Learned estimates of DFT results for real and hypothetical materials (not first-principles results)

According to ML-HSE06, AlSr2O4 [Pbam] has a predicted energy band gap of 0.21 eV. At the ML-HSE06 level, AlIn4P3S3 [Pmm2] shows a predicted energy band gap of 1.90 eV. According to ML-HSE06, Cs2Na3TlO4 [P21/c] has a predicted energy band gap of 2.92 eV. At the ML-HSE06 level, Hf2SrO5 [Immm] shows a predicted energy band gap of 5.10 eV. At the ML-HSE06 level, cuspidine (Ca4Si2O7F2) shows a predicted energy band gap of 6.45 eV. According to ML-HSE06, Sr2CaYSiRh5 [R3] has a predicted energy band gap of 0.00 eV. At the ML-HSE06 level, MnCoYO5 [R3] shows a predicted energy band gap of 2.83 eV. At the ML-HSE06 level, Ra3SnSe4 [Pmn21] shows a predicted energy band gap of 2.45 eV. According to ML-HSE06, TcBaF6 [R-3m] has a predicted energy band gap of 4.39 eV. According to ML-HSE06, HfAl2O5 [Cmcm] has a predicted energy band gap of 6.68 eV. According to ML-HSE06, Tm4SeS5 [P1] (remark: 4f levels left out) has a predicted energy band gap of 2.23 eV. At the ML-DD-r2SCANH with spin-orbit coupling level, Ta2ZnSr3O9 [P-3m1] shows a predicted energy band gap of 5.92 eV. At the ML-GW (G0W0 from r2SCAN) level, Na2SiS3 [P21/c] shows a predicted energy band gap of 5.44 eV. According to ML-HSE06, Ba8P3NCl4 [R-3m] has a predicted energy band gap of 1.75 eV. According to ML-HSE06, V2In2O7 [P21/c] has a predicted energy band gap of 2.49 eV. At the ML-HSE06 level, K3Rb3ZnGeTe6 [Cc] shows a predicted energy band gap of 1.56 eV.